Estimates, from a fitted model

Columns: ML-estimated forbidden gap [eV]; ML-estimated volume per atom [Å³/atom]; ML-estimated melting temperature T_m [K]
Cd3Ge3As8P2: 0.9, 22.8, 890
In0.13Pt0.87N: 0.64, 12.29, 1400
Al0.94B0.06N: 5.9, 10.21, 2300
Se0.05S0.95: 2.6, 25.8, 360
YAgSiSnS6: 2.1, 22.1, 1200
La0.4Pb0.6MnO3: 1.2, 11.90, 1600
O3SSr: 5.8, 14.30, 1200
B6K4O17Si3: 7.4, 11.61, 1200
In0.03Ga0.97N: 3.1, 11.62, 2200
Rh0.0182Ir0.8918Se2: 0.76, 19.25, 1500
Cs2W3Se10: 1.3, 30.9, 950
Pb0.84Sn0.16S: 0.72, 25.9, 1100
Rb2PdSe2: 1.5, 29.4, 1000
BaMg2In2Se6: 2.5, 27.9, 1200
RbLu7Se11: 1.8, 27.8, 1900
Cs2AgBiBr5.87I0.13: 2.2, 36.4, 820
Na0.8K0.2InGe3Se8: 2.2, 27.3, 870
IrI3 (C2/m, No. 12): 1.5, 32.3, 820
Co3La3(Au3O7)2: 1.2, 13.54, 1500
MgGeP2: 2.1, 21.9, 1300
CrCoO3: 1.3, 9.87, 1600
Cs2ZrBr5.94Cl0.06: 3.6, 35.7, 1100
CaNb2P2O11: 3.5, 12.95, 1600
CuFeS1.95Te0.05: 0.50, 18.42, 1200
Ba2V2ZnSe8 (P21/c, No. 14): 1.2, 27.3, 1200
Si0.01Ge0.99S: 1.6, 20.7, 890
GaP0.7Sb0.3: 1.7, 22.5, 1300
CuI2: 1.5, 32.1, 650
KTl2CuS4 (Cmcm, No. 63): 1.3, 25.2, 780
MgZn2.97Be0.03O4: 3.8, 11.89, 2100
NaZn2GaO4: 3.6, 12.59, 1700
K2Ag3Sb3S4.9Se2.1: 1.9, 25.8, 780